Estimates, from a fitted model

Columns: ML-estimated Debye temperature [kelvins]; ML-estimated thermal conductivity [W m⁻¹ K⁻¹]
Ti7Cl3 (P63mc): 375 3.04
Zr2Ni5Sb3: 290 9.3
CsCdAs: 169 1.45
Sb₉Pt₄Ru: 274 3.51
intermetallic HfIn₆Au₄: 177 19.6
LaPIr₃ (P4/nmm): 249 11.1
LaSi₂Pd: 370 21.9
BRhI: 246 8.5
intermetallic Zn₇Mg₃ (P6₃/mmc): 344 49.7
NdSi₂Ge₄Ir: 308 9.8
Lu₄SiFe: 235 1.38
Rb₂Br₃F₁₇: 190 0.85
LiInSe₁.₆S₀.₄: 231 2.85
intermetallic AlOs₂: 400 29.7
tantalum niobium telluride TaNbTe₅: 169 2.28
GeH₈C₂S₂N₂O₄: 274 1.48